Surrogate-model predictions

We ran ML-estimated r2SCAN+rVV10 on YSi(001) covered by LuS(100) and found that its work of separation is 1.15 J/m².
When CsF(110) covered by PtTe₂(0001) is calculated with ML-estimated r2SCAN+rVV10 (remark: this method failed a lab check: work of separation), the work of separation is 0.23 J/m².
When PtSn(10-10) covered by YbIn(100) is calculated with ML-estimated r2SCAN+rVV10, the work of separation is 2.04 J/m².
We ran ML-estimated r2SCAN+rVV10 on Cu₂HgSiTe₄(001) covered by NdTe(100) (remark: this method failed a lab check: work of separation) and found that its work of separation is 0.93 J/m².
We ran ML-estimated r2SCAN+rVV10 on Be(0001) on Si3N4(0001) (α-silicon nitride structure) (remark: this method failed its lab check) and found that its work of separation is 2.07 J/m².
When Na(110)/O-terminated delafossite-structured PtCoO₂(01−11) is calculated with ML-estimated r2SCAN+rVV10 (remark: this method has passed no lab check, and failed one on pairs that react), the work of separation is 1.83 J/m².
When YB₂(10-11) covered by Ag₂F(10-10) is calculated with ML-estimated r2SCAN+rVV10, the work of separation is 2.76 J/m².
We ran ML-estimated r2SCAN+rVV10 on Fm-3m Pt(111) on Fm-3m SrCl2(111) (remark: this method failed a lab check: work of separation) and found that its work of separation is 0.81 J/m².